Output of a DFT surrogate for real and hypothetical materials (not first-principles results)

crystal, space group, method, perceptual lightness L*
Cr-Co-Ni compound Cr₂CoNi, "Pmm2, no. 25", ML-r2SCAN, 81.6
LaVSi3, I4mm, ML-r2SCAN, 77.8
Zn-Ba-Ga compound Zn₂BaGa₂, "P6₃/mmc, no. 194", ML-r2SCAN, 76.9
Ca₄Fe₁₄GeNi₂Si₇, "Pmm2, no. 25", ML-r2SCAN, 76.7
Ti-Cu-Ga compound Ti₆CuGa₅, "Cmmm, no. 65", ML-r2SCAN, 75.3
Ga₂SbZn₂, "P4/mbm, no. 127", ML-r2SCAN, 94.0
yttrium zirconium scandium arsenide (Y₂ZrSc₄As₈), "Cmmm, no. 65", ML-r2SCAN, 70.5
Cu-In compound Cu₂In₇, "P3̄1m, no. 162", ML-r2SCAN, 93.7
bismuth arsenide (BiAs), "Fm3̄m, no. 225", ML-r2SCAN, 91.9
FMo₂N₂, "I4/mmm, no. 139", ML-r2SCAN, 66.7
strontium aluminum tin germanide (Sr₉Al₉Sn₂Ge₂), "C222₁, no. 20", ML-r2SCAN, 77.3
titanium niobium carbide (Ti₄NbC₄), "I4/m, no. 87", ML-r2SCAN, 75.3
ZrZnAl4, I41/amd, ML-r2SCAN, 82.2
Ba₂Pd₂Rh₂SiZn, "I4mm, no. 107", ML-r2SCAN, 73.4
Sr3Ni4Cu2, C2/m, ML-r2SCAN, 76.6
Sr-Pd-Bi compound SrPd₃Bi₂, "R3m, no. 160", ML-r2SCAN+rVV10, 74.3
CrMoSc₃TiVY₂, "F4̄3m, no. 216", ML-r2SCAN, 76.6
Mg₅Se₆Y, "Cmmm, no. 65", ML-r2SCAN, 42.3
Hf3Zr3AlCu2Ni3, Imm2, ML-r2SCAN, 78.4
rhodium zinc germanide (Rh₆ZnGe), "I4/mmm, no. 139", ML-r2SCAN, 86.5
strontium platinum gallium silicide (Sr₂Pt₄GaSi₃), "C2/m, no. 12", ML-r2SCAN, 81.8
Zr4Zn12InCuPt15, P-6, ML-r2SCAN, 79.0
lithium lanthanum germanide (Li₂La₂Ge₃), "Cmcm, no. 63", ML-r2SCAN, 74.4
thulium hafnium sulfide (Tm₆HfS₈), "Fm3̄m, no. 225", ML-r2SCAN, 75.0
GeIrLa₂Sr, "P4/mmm, no. 123", ML-r2SCAN, 73.1
In5Ga3, P63/mcm, ML-r2SCAN, 94.6
Ba₂GeSiZn₆, "R3̄m, no. 166", ML-r2SCAN, 78.4
AuBe₇Ge₇Ho₇Sc₃, "P1, no. 1", ML-r2SCAN, 73.6
hafnium iridium boride (HfIrB), "P6₂22, no. 180", ML-r2SCAN, 75.5
BaPd2P, P-3m1, ML-r2SCAN, 70.3
CaCo₂Ga₈Pd₂Sr, "Immm, no. 71", ML-r2SCAN, 78.3
Y-Nb-V compound Y₃NbV₈, "R3m, no. 160", ML-r2SCAN, 81.7